Machine-learning estimates, not calculations

{"formula": "film of HfTe2(0001) [P-3m1] on Pt2Si(101) [I4/mmm]", "xc": "estimated r2SCAN+rVV10", "ideal work of separation [J/m2]": 1.2}
{"formula": "film of Ta5N6(0001) [P63/mcm] on ZrB12(111) [Fm-3m]", "xc": "estimated r2SCAN+rVV10", "ideal work of separation [J/m2]": 4.2}
{"formula": "I4/mmm Pa(110) on P-6m2 NbN(10-10)", "xc": "estimated r2SCAN+rVV10", "ideal work of separation [J/m2]": 4.3}
{"formula": "film of Os(0001) [P63/mmc] on CaF2(111) [Fm-3m]", "xc": "estimated r2SCAN+rVV10", "remark": "this method failed a lab check: work of separation", "ideal work of separation [J/m2]": 0.6}